Calculated results with some random noise added

According to approximate DFT (r2SCAN), N migration by the vacancy mechanism in ZnS in F-43m (zinc-blende, on S's site, paired with a vacancy of S, charge -1) (remark: The lowest form's or the saddle's largest moves, in the smaller cell and then in HSE06, add up to over 0.8 Å, so HSE06's value is less sure) has a migration energy (E_m) for three-dimensional transport of 3.44 eV.